Neural-network predictions for known or invented materials (not first-principles results)

interface between MgIr2 and AlGaSb2(001) | ML-r²SCAN | interface energy E_int: 0.5 J/m2
interface between TiZn3 and indium arsenide (100) | ML-r²SCAN | interface energy E_int: 0.5 J/m2